MgScTiS4 (space group Imma, #74); ML-r2SCAN+rVV10 (remark: without LO-TO splitting); top optical phonon: 383 cm⁻¹
RhCu5Au4 (space group P4/mmm, #123); ML-r2SCAN meta-GGA; bulk modulus: 168 GPa
Zr2Ir4Ge3N3 (space group C2/c, #15); ML-r2SCAN meta-GGA; plasma frequency: 2.50 eV
La8Pt17Te14(101) surface (space group I4cm, #108); an ML model of the study of adsorption in HSE06+D4 (starting from r2SCAN's structures); adsorption energy of H by HSE06+D4: -0.66 eV
a-Si0.49Y0.47Ti0.04OxNy (N/(N+O) = 0.12); ML-HSE06 hybrid DFT (remark: a learned potential made the glass); estimated gap with tail states: 4.22 eV
As3N5 (space group C2/c), (100) surface; ML-r2SCAN meta-GGA; ionization potential: 6.09 eV
Ta3Zr2SiB2 (space group I4cm), (310) surface; ML-r2SCAN meta-GGA; surface energy: 2.72 J/m²
amorphous Si38Y28Zn23Ti11 oxide; ML-r2SCAN meta-GGA (remark: a learned potential made the glass); static dielectric constant: 11.7
gallium phosphide (110)–yttrium dodecaboride interface; ML-r2SCAN with HSE06 band edges (remark: this method failed a lab check); electron barrier: 0.97 eV
Sr3InSn3 (space group C2/m, #12); ML-r2SCAN meta-GGA; plasma frequency: 1.55 eV
amorphous SiO2/HfO2 with an oxide layer of 50% Po and 50% In; ML-r2SCAN meta-GGA (remark: a learned potential made the glass; this method failed a lab check; the HfO2 is largely crystalline); threshold shift: -0.586 V
Ba2Fe3As2O2 (space group I4/mmm, #139); ML-r2SCAN meta-GGA; estimated band gap: 0.00 eV
Ag3RuCa2Cl6 (space group I4/mmm, #139); ML-r2SCAN+rVV10; estimated band gap: 0.00 eV
LiAlS2 (space group P6_3/mmc, #194); ML-r2SCAN meta-GGA; static permittivity: 15.3
Mg2TiO4 (space group Imma, #74), paired Ti-on-Mg and Mg-on-Ti antisites, charge: 0; ML-r2SCAN meta-GGA; energy to exchange two nearby atoms: 0.62 eV
germanium (001)–Ni5Ga3 interface; ML-r2SCAN with HSE06 band edges (remark: this method failed a lab check); electron barrier: 0.57 eV
a-Ga13Ge35Se52; ML-r2SCAN meta-GGA (remark: a learned potential made the glass); static dielectric constant: 18.4
ω-Hf, gallium dissolved at low concentration; ML-r2SCAN meta-GGA; heat of solution from its element: -0.55 eV
a-B85Hf11Ta4; ML-r2SCAN meta-GGA (remark: a learned potential made the glass); density: 7.73 g/cm³
MnTeO3 (space group Pbca, #61); ML-HSE06 hybrid DFT; estimated band gap: 3.61 eV
Y10In3As3 (space group P-62m), (11-21) surface; ML-r2SCAN meta-GGA; adsorption energy of S by r2SCAN: -3.88 eV
Ba2SnN2 (space group Cmce, #64); ML-r2SCAN meta-GGA; shear modulus: 23.3 GPa
Cs2RbBAs2 (space group C2/c, #15); ML-r2SCAN+rVV10; hole mass: 1.64 m_e
a-MgOxNy (N/(N+O) = 0.66); ML-r2SCAN+rVV10 (remark: a learned potential made the glass); formation energy: -1.30 eV/atom
BaLuZnSe2O (space group Cmcm, #63); ML-HSE06 hybrid DFT; estimated band gap: 0.09 eV
SrGaTaO5 (space group C2/c, #15), magnesium-on-gallium substitution (MgGa), growth conditions most conducive to defect formation; ML-r2SCAN with HSE06 band edges (remark: further charges may be stable); formation energy with Fermi level in mid gap: 0.52 eV
TaRhAuZn (space group I-4m2); ML-r2SCAN meta-GGA; energy of formation: -0.31 eV per atom
a-Ti0.7Ge0.17Al0.13O1.935; ML-r2SCAN meta-GGA (remark: a learned potential made the glass); static dielectric constant: 20.5
Zn3Bi3O8 (space group R-3m, #166); ML-r2SCAN+U; bulk modulus: 119 GPa
a-ZrO2–In3Ru interface; ML-r2SCAN meta-GGA (remark: a learned potential made the glass; this method failed a lab check); effective work function: 3.97 eV
PtV(001) surface (space group P4/n, #85); ML-r2SCAN meta-GGA; work function: 4.79 eV
sodium tantalate/potassium niobate interface, strained to PbZr0.25Ge0.75O3 (001); an ML model of a dielectric-dependent hybrid+SOC (remark: this method failed a lab check); hole barrier from the first layer into the second: -0.28 eV